Calculated results with some random noise added

With approximate HSE06, we obtain for the Zn-on-Al substitution with Ge on the Al sublattice as its nearest neighbour in wurtzite AlN (P63mc) an energy of the +1/0 transition above the valence band top of 0.2 eV.
With approximate r2SCAN, we obtain for the 0 state of interstitial Zn in SiC (4H) an energy barrier for diffusion (excluding formation) (within the (0 0 1) plane) of 0.98 eV.
With approximate HSE06, we obtain for Al replacing a Zn atom paired with a missing Zn atom in InGaZnO4 (P2/m) (an ordered alloy) a binding energy of the -1 complex of 0.84 eV.
Calculations on a fluorine interstitial beside titanium in place of one zirconium atom in monoclinic ZrO2 with approximate HSE06 (remark: the host may rearrange around Ti_Zr–F_i(0); Ti_Zr–F_i can rearrange into a lower defect; the host may rearrange around F_i(0); F_i can rearrange into a lower defect) yield an energy gain upon Ti_Zr(0) + F_i(0) → Ti_Zr–F_i(0) of -0.07 eV.
Calculations on Mg_Ca bound to a nearest-neighbour Ca vacancy in charge state -2 in fluorite CaF2 with approximate r2SCAN yield a migration barrier (in all three dimensions) of 2.38 eV.
With approximate HSE06, we obtain for the Ge_La substitutional defect immediately neighbouring the V_O defect in hexagonal La2O3 (P-3m1) a charge-conserving binding energy for Ge_La(-1) + v_O(+2) → Ge_La–v_O(+1) of 1.78 eV.
Calculations on interstitial Ta atoms in charge state +2 in ZrSiO4 (I41/amd) (zircon-type, unpaired electrons: 1) with approximate r2SCAN yield a kinetic barrier to long-range diffusion (along [0 0 1]) of 0.26 eV.
With approximate HSE06, we obtain for F on O's site next to Sc on Mg's site in rock-salt MgO a binding energy with pair and constituents neutral of -0.14 eV.
With approximate r2SCAN, we obtain for interstitial Mn [0] in polar orthorhombic HfO2 (unpaired electrons: 1) (remark: If the spin changes on the way, to 3 unpaired electrons, the barrier in r2SCAN could be as low as 1.61 eV; If the spin changes on the way, to 3 unpaired electrons, the barrier in HSE06 could be as low as 1.47 eV) a migration barrier (along [0 0 1]) of 2.37 eV.
Calculations on Ag(i) carrying total charge +1 in GaSb (F-43m) (zinc-blende) with approximate r2SCAN yield a kinetic barrier to long-range diffusion (in all three dimensions) of 0.28 eV.
With approximate HSE06, we obtain for the Al_Ga-Fe_Ga complex in α-GaN a ε(0/-1) referenced to the valence band edge of 3.02 eV.
Calculations on the Al vacancy paired with the As vacancy in zinc-blende AlAs (F-43m) with approximate HSE06 yield a +2/+1 ionization level above the VBM of 0.41 eV.